Estimates, from a fitted model

For each compound: ML-estimated c lattice parameter [Å]; ML-estimated formation enthalpy [eV/atom]; ML-estimated modulus of rigidity [gigapascals]; ML-estimated bulk modulus B [gigapascals]; ML-estimated thermal conductivity λ [W/(m K)]
tetragonal SmMn2Si1.7Ge0.3 (No. 139) is 11.9, -0.60, 73, 104, 5.9
tetragonal NaBF5 (No. 85) is 6.2, -2.85, 8.4, 14.7, 2.93
tetragonal PtEr2PbO5 (No. 127) is 6.4, -2.55, 58, 152, 1.81
rhombohedral YbScO3 (No. 167) is 11.1, -3.84, 85, 175, 4.83
hexagonal Ti2Hf (No. 194) is 5.4, -0.03, 44.1, 103, 17.7
rhombohedral Mn2Cs2S5 (No. 167) is 13.0, -1.04, 9.8, 18.9, 1.00
Fe8Ge (I4/mmm) is 4.93, -0.05, 70, 139, 18.2
Ba2TaCoO6 (P-3m1) is 6.7, -2.87, 92, 158, 3.08
tetragonal Tl10AlK8 (No. 126) is 13.2, -0.18, 7.6, 17.0, 0.61
hexagonal Zr5Al2.76Sn0.24 (No. 193) is 5.7, -0.49, 56, 104, 6.8
tetragonal Ag2ZnSn0.47Ge0.53S4 (No. 82) is 10.9, -0.49, 19.8, 58, 0.69
tetragonal Fe2EuSe4 (No. 87) is 5.7, -0.91, 16.6, 33.0, 1.87
tetragonal VK2SiO5 (No. 129) is 6.7, -2.68, 33.4, 62, 2.32
tetragonal Fe11TiHo (No. 139) is 5.2, -0.08, 73, 139, 13.3
hexagonal Sb0.8CrAs0.2 (No. 194) is 7.3, -0.10, 56, 86, 7.9
LaCo4Ge6 (I-42m) is 8.2, -0.39, 73, 130, 14.4
tetragonal CaSi2Pt2 (No. 139) is 10.6, -0.93, 39.6, 141, 27.8
GdCo0.48Ni4.52 (P6/mmm) is 5.7, -0.29, 70, 149, 31.6
tetragonal Au2Bi2Sr (No. 139) is 11.0, -0.47, 14.1, 60, 17.4
NiB1.96C0.04 (P6/mmm) is 5.2, -0.13, 113, 237, 40.1
BaGe3Zn4 (P4/mmm) is 8.3, -0.26, 36.7, 58, 13.7
trigonal MoNaH2S2O9 (No. 154) is 12.2, -1.55, 16.0, 23.6, 1.68
hexagonal PtTlHo (No. 189) is 3.87, -0.86, 34.3, 108, 10.8
NaEr0.25Pr0.75Se2 (R-3m) is 22.7, -1.89, 24.5, 39.1, 1.84